Neural-network predictions for known or invented materials (not simulated directly).

rhombohedral Ba5Nd3F19 (barium neodymium fluoride) in R3m was studied in ML-r2SCAN meta-GGA, where its density-of-states mass m_d* for holes equals 16.4 m_e.

Within ML-r2SCAN+rVV10, monoclinic BiAgSe3 (bismuth silver selenide) in P21/m is found to have an ε_2 at 2 eV excluding the intraband (Drude) term of 12.9.

orthorhombic In3TaSiTe4 in Ama2 was studied in ML-DFT (PBEsol), where its average volume per atom equals 30.7 Å³/atom.

Within ML-r2SCAN meta-GGA, tetragonal intermetallic NbAg9Sn2 in P4/mmm is found to have an ε_2 at 1.5 eV excluding the intraband (Drude) term of 28.5.

MoTeO6 in C2/c was studied in ML-r2SCAN+U, where its energy separation to the next valence band of the same spin equals 0.003 eV.

Within ML-r2SCAN meta-GGA, monoclinic MgEu2Cu2O6 (magnesium europium copper oxide) in C2/c is found to have a DOS spin polarization at E_F of 100 %.

Within ML-r2SCAN meta-GGA, triclinic K2GeO2S in P-1 is found to have a ΔE(VB1–VB2) of 0.030 eV.

triclinic FeSn4P4 (iron tin phosphide) in P1 was studied in ML-HSE06 hybrid DFT, where its refractive index equals 3.91.

Within ML-DD-RSH-CAM, As on Se's site in Nb2Pd3Se8 in Pbam (remark: further charges may be stable) is found to have a (0/-) charge transition level below the CBM of 0.63 eV.

A neutral Fe vacancy in FeRh3 in P63/mmc (Fe-rich) was studied in ML-r2SCAN meta-GGA, where its unrelaxed defect formation energy equals 2.19 eV.

Within ML-r2SCAN meta-GGA, triclinic Au14Pd28Hf7LaCa8 in P1 is found to have a cohesive energy per atom of 4.67 eV per atom.

LaRh2Sn2 in Ibam was studied in ML-r2SCAN meta-GGA, where its lowest free-carrier plasma energy equals 2.56 eV.